Approximate values from a learned model for possibly hypothetical materials (not simulated directly).

compound & symmetry & functional & estimated E$_g$ [eV] \\
\hline
barium aluminum niobate & P6$_3$mc & ML-DD-r2SCANH with spin-orbit coupling & 5.26 \\